RbKGeF6 in P312 was studied in ML-hybrid DFT (HSE06), where its estimated electronic band gap equals 8.48 eV.

Ba3Sn2Sb4 in C2 was studied in ML-GW (G0W0 from r2SCAN), where its estimated electronic band gap equals 0.99 eV.

Within ML-hybrid DFT (HSE06), Rb3LiPb2O6 in C2/m is found to have an estimated electronic band gap of 2.59 eV.

Lu4BeZn5Se4S8 in P1 was studied in ML-hybrid DFT (HSE06), where its estimated electronic band gap equals 2.97 eV.

In4Se3S3 in P3m1 was studied in ML-hybrid DFT (HSE06), where its estimated electronic band gap equals 1.27 eV.

Ba2SnVO6 in I4/mmm was studied in ML-hybrid DFT (HSE06), where its estimated electronic band gap equals 2.78 eV.

Within ML-hybrid DFT (HSE06), SrHf4S8 in R-3m is found to have an estimated electronic band gap of 0.00 eV.

Within ML-HSE06+D3, YCd(OH)3Cl2 in P21/m is found to have an estimated electronic band gap of 5.00 eV.

Within ML-hybrid DFT (HSE06), NaSr3AlSb2Se2 in P2/m is found to have an estimated electronic band gap of 1.31 eV.

Within ML-hybrid DFT (HSE06), Cs3WF7 in P4/mbm is found to have an estimated electronic band gap of 2.23 eV.

Within ML-DD-r2SCANH with spin-orbit coupling, Rb3BiB2O6 in C2/c is found to have an estimated electronic band gap of 5.86 eV.

TiSb2O5 in C2/c was studied in ML-hybrid DFT (HSE06), where its estimated electronic band gap equals 3.65 eV.

AuAsAt in P-1 was studied in ML-hybrid DFT (HSE06), where its estimated electronic band gap equals 0.79 eV.

SrNiRhAs2 in P4/nmm was studied in ML-hybrid DFT (HSE06), where its estimated electronic band gap equals 0.00 eV.

C16H11OCl in P-1 was studied in ML-hybrid DFT (HSE06), where its estimated electronic band gap equals 3.16 eV.

Within ML-hybrid DFT (HSE06), K5Ca2At3Cl6 in I4/mmm is found to have an estimated electronic band gap of 4.53 eV.